Estimated by a model fitted to DFT

Cmcm SrSn(010) on F-43m AlSb(111)B by ML-predicted r²SCAN+rVV10 (remark: this method failed a lab check: work of separation) -> separation work 1.05 J/m2
I4/mcm Ta5Si3(101) on P21/c MoO2(10-1) by ML-predicted r²SCAN+rVV10 -> separation work 2.85 J/m2
Fd-3m PrPt2(100) on Pnma GeSe(001) by ML-predicted r²SCAN+rVV10 (remark: this method failed a lab check: work of separation) -> separation work 1.95 J/m2
F-43m InP(110)/P-3m1 SrMg2Bi2(0001) junction by ML-predicted r²SCAN+rVV10 -> separation work 0.84 J/m2
Amm2 KNbO3(010)/I4/mmm SnF4(001) junction by ML-predicted r²SCAN+rVV10 -> separation work 0.51 J/m2
Cmcm TaB(010) on P213 RuSi(110) by ML-predicted r²SCAN+rVV10 (remark: this method failed a lab check: work of separation) -> separation work 5.11 J/m2
P63/mmc Ti2AlC(0001) on Fd-3m Fe3O4(111) by ML-predicted r²SCAN+rVV10 -> separation work 4.32 J/m2
Fm-3m Ni(110)/Pna21 BiInO3(010) junction by ML-predicted r²SCAN+rVV10 (remark: this method failed a lab check: work of separation) -> separation work 2.17 J/m2